Estimated by a model fitted to DFT

Q: What does estimated r2SCAN+rVV10 give for TaSi2(10-11) (P6422) grown on Co2B(101) (I4/mcm)?
A: The work per unit area to separate the interface into two free surfaces is 4.1 J m-2.

Task: estimate the estimated r2SCAN+rVV10 result for Ir(001) on GeO2(0001) (quartz structure) (remark: this method failed a lab check: a work of adhesion's change between two substrates).
Answer: reversible work per unit area to separate the interface into two free surfaces 0.52 J m-2

Q: What does estimated r2SCAN+rVV10 give for ZrPtGe(001) (Pnma) grown on Pt3Ge2(101) (Pnma)?
A: The work per unit area to separate the interface into two free surfaces is 2.69 J m-2.

Task: estimate the estimated r2SCAN+rVV10 result for YSe(100) (Fm-3m) grown on Pb(111) (Fm-3m).
Answer: work per unit area to separate the interface into two free surfaces 0.76 J m-2

Q: What does estimated r2SCAN+rVV10 give for Ag(001) on SiO2(001) (α-cristobalite structure) (remark: this method failed a lab check: a work of adhesion's change between two substrates)?
A: The reversible work per unit area to separate the interface into two free surfaces is 1.14 J m-2.

Task: estimate the estimated r2SCAN+rVV10 result for TiSi2(010) (Cmcm) grown on Ta6S(10-1) (C2/c).
Answer: work per unit area to separate the interface into two free surfaces 3.79 J m-2

Task: estimate the estimated r2SCAN+rVV10 result for P4/mmm TaRu(110) on P63/mmc PdTe(10-10).
Answer: work per unit area to separate the interface into two free surfaces 2.94 J m-2

Q: What does estimated r2SCAN+rVV10 give for CoGe2(201) (Cmce) grown on HfMo2(110) (Fd-3m)?
A: The work per unit area to separate the interface into two free surfaces is 4.12 J m-2.

Task: estimate the estimated r2SCAN+rVV10 result for the Pd(001)/α-silicon nitride-type Si3N4(10−10) interface (remark: this method failed its lab check).
Answer: reversible work per unit area to separate the interface into two free surfaces 2.64 J m-2

Task: estimate the estimated r2SCAN+rVV10 result for P63/mmc BaAgP(10-10) on Fm-3m LiI(100).
Answer: work per unit area to separate the interface into two free surfaces 0.43 J m-2

Task: estimate the estimated r2SCAN+rVV10 result for BaSiF6(10-10) (R-3m) grown on ZnAl2S4(100) (Fd-3m).
Answer: work per unit area to separate the interface into two free surfaces 0.47 J m-2

Q: What does estimated r2SCAN+rVV10 give for NbC(100) (Fm-3m) grown on SiO2(001) (P41212) (remark: this method failed a lab check: work of separation)?
A: The work per unit area to separate the interface into two free surfaces is 1.42 J m-2.

Q: What does estimated r2SCAN+rVV10 give for AgInSe2(110) (I-42d) grown on BaF2(110) (Fm-3m)?
A: The work per unit area to separate the interface into two free surfaces is 0.58 J m-2.

Task: estimate the estimated r2SCAN+rVV10 result for I4/mcm Ir3Si(110) on I41/amd TiO2(112) (remark: this method failed a lab check: work of separation).
Answer: work per unit area to separate the interface into two free surfaces 1.96 J m-2

Task: estimate the estimated r2SCAN+rVV10 result for InP(110) (F-43m) grown on LaCuO2(01-12) (R-3m).
Answer: work per unit area to separate the interface into two free surfaces 0.61 J m-2

Task: estimate the estimated r2SCAN+rVV10 result for Fm-3m ScB12(100) on Fm-3m LiBr(100) (remark: this method failed a lab check: work of separation).
Answer: work per unit area to separate the interface into two free surfaces 0.56 J m-2

Q: What does estimated r2SCAN+rVV10 give for I4/mmm In(101) on I4/mcm TiSb2(101)?
A: The work per unit area to separate the interface into two free surfaces is 1.26 J m-2.

Q: What does estimated r2SCAN+rVV10 give for Sc3InN(110) (Pm-3m) grown on Pd3S(001) (Cmcm)?
A: The work per unit area to separate the interface into two free surfaces is 3.9 J m-2.

Task: estimate the estimated r2SCAN+rVV10 result for P4/mmm MnPd(001) on I4/mcm Ni2B(101).
Answer: work per unit area to separate the interface into two free surfaces 3.95 J m-2

Q: What does estimated r2SCAN+rVV10 give for Fm-3m Fe3Al(110) on Pm-3m Ni3Ge(110)?
A: The work per unit area to separate the interface into two free surfaces is 4.48 J m-2.

Task: estimate the estimated r2SCAN+rVV10 result for Pa-3 PdAs2(110) on R-3m CuInO2(11-20) (remark: this method failed a lab check: work of separation).
Answer: work per unit area to separate the interface into two free surfaces 1.15 J m-2

Q: What does estimated r2SCAN+rVV10 give for YMg(110) (Pm-3m) grown on Ni2In3(01-11) (P-3m1)?
A: The work per unit area to separate the interface into two free surfaces is 2.27 J m-2.

Q: What does estimated r2SCAN+rVV10 give for Mg(10-10) (P63/mmc) grown on Pt2Si(101) (I4/mmm)?
A: The work per unit area to separate the interface into two free surfaces is 2.61 J m-2.

Task: estimate the estimated r2SCAN+rVV10 result for BaCO3(001) (Pnma) grown on GaS(0001) (P63/mmc).
Answer: work per unit area to separate the interface into two free surfaces 0.25 J m-2